# A fitted model's guesses (not calculations)

crystal; symmetry; case; method; remark; (0/-) level relative to the valence band maximum [eV]
yttrium orthovanadate; Cmcm, #63; silicon atom occupying a vanadium lattice site; ML-DD-RSH-CAM; further charges may be stable; 2.61